All values below are estimates from a machine-learned model of what the named method would give, not calculations or measurements. Some random noise has been added.

The ML-r2SCAN+rVV10 number for the relaxed interfacial work of separation of Ta(110) deposited over S at a coverage of 0.33 ML on AlF₃(011̄2) (rhombohedral trifluoride type) (remark: this method failed a lab check: a work of adhesion's change between two substrates) is 0.74 J m-2.
This section concerns the NiAl(110)/CoSi₂(111) (fluorite type) stack with H impurities at 5.1e14 cm⁻² between the layers (remark: this method has passed no lab check, and failed one on pairs that react), whose relaxed work of separation in ML-r2SCAN+rVV10 is 2.5 J m-2.
Applied to Rh(111) on BeAl₂O₄(100) (olivine type) with 4.1e14 atoms/cm² of N between them (remark: not checked against measurements), ML-r²SCAN gives the relaxed work of adhesion as about 1.2 J m-2.
The ML-r²SCAN result for the segregation energy (energy change on moving the dopant from inside the semiconductor to its most stable interface site) of an extra Ag atom between lattice sites at the interface of WSi₂ on Ge(001) (remark: an idealized interface) is -1.78 eV.
If ML-r2SCAN+rVV10 is used for Sb(0001) on GaN(112̄0) (wurtzite type) with a sheet density of 9.7e14 F atoms per cm² trapped beneath the film (remark: this method failed its lab check), the resulting work of separation after relaxation is 0.83 J m-2.
For reference, the ML-HSE binding energy (positive if they attract) (between neutral defects) for Mo on Sc's site next to interstitial Ru in cubic Sc2O3 (Ia-3) is about 1.29 eV.
Density functional theory with ML-HSE puts the binding energy E$_{b}$ (neutral pair from neutral constituents, energy released on pairing) for yttrium incorporated on the indium sublattice neighboring interstitial tungsten in cubic In$_{2}$O$_{3}$ at 0.4 eV.
For a system consisting of an overlayer of Cr(110) on Zr-ended Zr₂SnC(0001) (211 MAX type) with 8.2 S atoms per square nanometre at the buried interface (remark: not checked against measurements), the ML-r²SCAN relaxed separation work is 2.4 J m-2.
The ML-r2SCAN+rVV10 number for the relaxed separation energy per unit area of an overlayer of K(110) on MoC(101̄1) (tungsten carbide type) with Zr at a dose of 1.4e15 cm^-2 at the buried interface (remark: this method has passed no lab check, and failed one on pairs that react) is about 0.9 J m-2.
For Fe at an interstitial site where Hf meets Si(001) (remark: an idealized interface), the segregation energy per dopant atom expected from ML-r²SCAN is -2.62 eV.
When a film of Ag(111) on HfO₂(001) (baddeleyite structure) with 3.2 atoms of Mn per square nanometre at the interface (remark: not checked against measurements) is treated with ML-r²SCAN, the relaxed separation work (lower of the values for leaving the impurity on the film or on the substrate) is 1.0 J m-2.
For an interstitial Li atom at the ScAs/Ge(111) interface (remark: an idealized interface), we find the ML-r²SCAN segregation energy (best interface site versus semiconductor bulk, negative values favour pile-up) to be -0.13 eV.
For an antimony dopant on an oxygen site complexed with interstitial platinum in monoclinic zirconium oxide (P2$_{1}$/c, No. 14), we find the ML-HSE association energy (positive = bound) for neutral pair from neutral constituents to be 3.3 eV.
The entry for a Na–vacancy defect pair (Na_i–V_Si) in zinc-blende Si0.5Ge0.5 (F-43m, ordered alloy phase) records the ML-HSE association energy (neutral defects, positive means attraction) as 1.7 eV.
We consider an antimony substitutional on aluminum neighboring an interstitial zinc atom in alpha-alumina (R-3c, rhombohedral), for which the ML-HSE binding energy (positive if they attract) (between neutral defects) is about 0.9 eV.
Applied to Mo at an interstitial site at an interface site in the RhSi/SiGe(001) stack (remark: an idealized interface), ML-r²SCAN gives the segregation energy per atom (most stable interface position minus a position inside the semiconductor) as about -2.2 eV.
Density functional theory with ML-HSE puts the binding energy (positive if they attract) (between neutral defects) for As on Ge's site next to Pd on Ge's site in zinc-blende SiGe (F-43m, an ordered alloy) at about 1.2 eV.
[ML-HSE] The binding energy (positive if they attract) (between neutral defects) for a Sr-for-Si substitution adjacent to a Co-for-Si substitution in zinc blende Si₀.₅Ge₀.₅ (atomically ordered alloy) is 1.08 eV.
